| compound | symmetry | theory | ionization potential [eV] |
|---|---|---|---|
| (0001) CdO surface | P63/m, #176 | ML-DFT-r2SCAN | 5.59 |